| Formula | Symmetry | Functional | Remark | Result |
|---|---|---|---|---|
| K3ReN3 | Pmna | ML-r²SCAN, quasi-harmonic to first order | - | mean linear thermal expansion at 300 K by r2SCAN 21.8 10⁻⁶/K |
| amorphous Y48Si36Ta16 oxynitride with 23% N | - | ML-DFT-r2SCAN | a learned potential made the glass | formation energy -2.89 eV/atom |